Estimated by a model fitted to DFT

TaO₂ (110) on V₃B₄ (112)
functional: estimated r2SCAN+rVV10
W_sep: 2.13 J/m^2

TiSi (001) on NbSi₂ (101̄0)
functional: estimated r2SCAN+rVV10
W_sep: 3.29 J/m^2

I4/mcm CuAl2(110) on P6/mmm YCu5(10-10)
functional: estimated r2SCAN+rVV10
W_sep: 2.82 J/m^2

InP (110) on K₂Te (110)
functional: estimated r2SCAN+rVV10
W_sep: 0.57 J/m^2

Ba₂ZnN₂ (110) on TiCoSb (110)
functional: estimated r2SCAN+rVV10
W_sep: 1.73 J/m^2

ZrS (001) on Zn₃P₂ (001)
functional: estimated r2SCAN+rVV10
remark: this method failed a lab check: work of separation
W_sep: 0.52 J/m^2

ScGe (010) on Ga₂Se₃ (010)
functional: estimated r2SCAN+rVV10
remark: this method failed a lab check: work of separation
W_sep: 1.43 J/m^2

Li(110) on NiSi(011) (MnP structure)
functional: estimated r2SCAN+rVV10
remark: this method has passed no lab check, and failed one on pairs that react
W_sep: 2.6 J/m^2